Output of a DFT surrogate for known or invented materials (not calculations).

| compound | functional | remark | static dielectric constant |
|---|---|---|---|
| glassy silicon magnesium oxynitride (Si0.89Mg0.11O1.046N0.563) | ML-DFT (r2SCAN) | a learned potential made the glass | 6.1 |
| amorphous Te65Ti23La12 oxide | ML-DFT (r2SCAN) | a learned potential made the glass | 23 |
| glassy Zr0.4Te0.31S0.19Ga0.1 | ML-DFT (r2SCAN) | a learned potential made the glass | 21 |
| amorphous B83Hf17 oxide | ML-DFT (r2SCAN) | a learned potential made the glass | 5.5 |
| glassy hafnium silicon oxynitride (Hf0.61Si0.39O1.15N0.567) | ML-DFT (r2SCAN) | a learned potential made the glass | 15 |
| amorphous Nb60As15Se25 | ML-DFT (r2SCAN) | a learned potential made the glass | 19 |
| glassy lanthanum zirconium oxynitride (La0.85Zr0.15O0.63N0.63) | ML-DFT (r2SCAN) | a learned potential made the glass | 29 |
| glassy Si0.55Zr0.45Ox | ML-DFT (r2SCAN) | a learned potential made the glass | 9 |